Machine-learning estimates, not calculations

Immm RbO(011) on R-3m KDyS2(10-11) was studied in estimated r2SCAN+rVV10, where its separation work equals 0.47 J/m^2.

Within estimated r2SCAN+rVV10, Im-3m Fe(110) on Pnnm InS(100) (remark: this method failed a lab check: work of separation) is found to have a separation work of 2.32 J/m^2.